| Compound | Space group | Method | Permittivity at 633 nm (ε1) |
|---|---|---|---|
| Y2Au4ZnSi3 | P-4m2 | ML-DFT-r2SCAN | 4 |
| Co3GaBi | C2/m | ML-DFT-r2SCAN | -4 |
| La4HfPaGe4 | Pm-3 | ML-DFT-r2SCAN | 4 |
| HfZr2Ir3 | Immm | ML-DFT-r2SCAN | 7 |
| Fe2Pd3CuSb4 | P-4m2 | ML-DFT-r2SCAN | -3 |
| HfMg2ScNb2Cu3 | P4/nmm | ML-DFT-r2SCAN | -5 |
| Sr2Ag2Pd3 | Cmcm | ML-DFT-r2SCAN | -2 |
| Mg10In5Cu9Ni6 | P42mc | ML-DFT-r2SCAN | -8 |
| Ti6Si3As2Se | C2/m | ML-DFT-r2SCAN | 4 |
| Ir2Ta3 | I4/mmm | ML-DFT-r2SCAN | 2 |
| BaFZn2 | R-3m | ML-DFT-r2SCAN | -2 |
| NaCo2S2 | Pnma | ML-DFT-r2SCAN | 6 |
| PmZrPd3 | C2/m | ML-DFT-r2SCAN | 3 |
| ScNb5N4 | C2/m | ML-DFT-r2SCAN | 2 |
| Ag7Sc2Ga3 | P2/m | ML-DFT-r2SCAN | -8 |
| Rh6PdZn5 | Immm | ML-DFT-r2SCAN | -6 |